Machine-learning estimates, not calculations

- zircon-type HfSiO4 (I41/amd), migration of the Mn interstitial, q=+2: estimated r2SCAN migration barrier 0.45 eV
- rutile TiO2 (P42/mnm), migration of the I interstitial, q=-1: estimated HSE06 migration barrier 1.37 eV
- InP (F-43m), I migration by the vacancy mechanism, zinc-blende, on P's site, paired with a vacancy of P, charge +3: ML-predicted r2SCAN migration barrier 2.43 eV
- SiC (P63mc), K migration by the vacancy mechanism, 4H, on C's site, paired with a vacancy of C, charge -3: ML-predicted r2SCAN migration barrier 4.58 eV
- ZnTe (F-43m), Ge migration by the vacancy mechanism, zinc-blende, on Zn's site, paired with a vacancy of Zn, charge 0: ML-predicted r2SCAN migration barrier 1.68 eV
- fluorite-type CaF2 (Fm-3m), migration of the In interstitial, q=+3: estimated HSE06 migration barrier 2.2 eV
- rutile GeO2 (P42/mnm), migration of the Mo interstitial, q=+1: surrogate HSE06 migration barrier 1.52 eV
- garnet Y3Al5O12 (Ia-3d), migration of the Ta interstitial, q=+3: estimated HSE06 migration barrier 1.5 eV
- Al2O3 (R-3c), C migration by the interstitial mechanism, corundum, charge 0: ML-predicted r2SCAN migration barrier 2.59 eV
- bixbyite Y2O3 (Ia-3), migration of the Cl interstitial, q=-1: estimated r2SCAN migration barrier 1.58 eV
- zinc-blende BN (F-43m), migration of the Cd interstitial, q=+2: surrogate r2SCAN migration barrier 1.7 eV
- hexagonal La2O3 (P-3m1), migration of the Si interstitial, q=-2: ML-estimated r2SCAN migration barrier 1.14 eV
- GaP, migration of the As interstitial, q=+3: ML-predicted r2SCAN migration barrier 1.44 eV
- Ge (Fd-3m), Ti migration by the interstitial mechanism, diamond-cubic, charge +4: ML-estimated r2SCAN migration barrier 1.27 eV
- bulk 2H-WS2 (P63/mmc), migration of the Si interstitial, q=+2: ML-r2SCAN migration barrier 1.27 eV
- CoSi2 (Fm-3m), Y migration by the vacancy mechanism, fluorite-type, on Si's site, paired with a vacancy of Si: ML-estimated r2SCAN migration barrier 2.29 eV
- tetragonal SrTiO3 (I4/mcm), migration of the Zr interstitial, q=+2: ML-predicted r2SCAN migration barrier 1.83 eV
- fluorite-type NiSi2 (Fm-3m), Si-vacancy-assisted migration of Si-site In: surrogate r2SCAN migration barrier 1.98 eV
- AlAs, migration of the Br interstitial, q=-1: ML-estimated HSE06 migration barrier 1.29 eV
- GaN, migration of the Zr interstitial, q=+4: surrogate r2SCAN migration barrier 1.71 eV
- Cu (Fm-3m), vanadium migration by the vacancy mechanism, fcc, on Cu's site, paired with a vacancy of Cu: estimated r2SCAN migration barrier 0.78 eV
- MoS2 (P63/mmc), H migration by the interstitial mechanism, bulk 2H, charge -1: ML-predicted HSE06 migration barrier 0.74 eV
- Ir, Ir-vacancy-assisted migration of Ir-site Te: surrogate r2SCAN migration barrier 2.42 eV
- ZnO, migration of the Si interstitial, q=0: surrogate r2SCAN migration barrier 0.98 eV
- HfO2 (P21/c), vanadium migration by the interstitial mechanism, monoclinic, charge +3: ML-HSE06 migration barrier 2.58 eV
- ordered ferroelectric Hf0.5Zr0.5O2 (Pc), migration of the Ta interstitial, q=+2: ML-r2SCAN migration barrier 2.27 eV
- SnO (P4/nmm), Pd migration by the interstitial mechanism, tetragonal, charge 0: ML-predicted HSE06 migration barrier 0.73 eV
- diamond-cubic C (Fd-3m), migration of the Nb interstitial, q=-1: ML-estimated r2SCAN migration barrier 4.16 eV
- wurtzite BeO (P63mc), migration of the W interstitial, q=+4: estimated r2SCAN migration barrier 2.67 eV
- Si2N2O (Cmc21), Ga migration by the interstitial mechanism, orthorhombic, charge 0: ML-r2SCAN migration barrier 0.67 eV
- MgO, migration of the N interstitial, q=-3: ML-predicted HSE06 migration barrier 1.81 eV
- ZnS (F-43m), Zr migration by the interstitial mechanism, zinc-blende, charge +3: estimated r2SCAN migration barrier 1.42 eV